# Estimates from a network trained on simulations

ML-HSE06 with spin–orbit coupling predicts that Ge/In0.125Ga0.875As on GaAs(001) (remark: this method failed a lab check) has an electron barrier from the first layer into the second of -0.1 eV.